Estimates, from a fitted model

For each compound: ML-estimated average atomic volume [Å^3]; ML-estimated thermal conductivity [W/(m K)]; ML-estimated Young's modulus [GPa]
BaHo2Ge4O12 = 14.40, 2.2, 120
Zr2Cu2La2Sr2O11 = 13.02, 3.1, 180
TbBr2F = 24.4, 1.6, 41
MoSc2Te2O10 = 13.25, 1.5, 100
Ag2Ca3P3HO12 (space group Ima2) = 12.41, 1.2, 80
Gd3SiPO9 (space group P21/c) = 12.18, 2.2, 160
Ag3Sb6Ir5 = 19.61, 7.5, 120
V5Fe3 = 12.51, 18, 240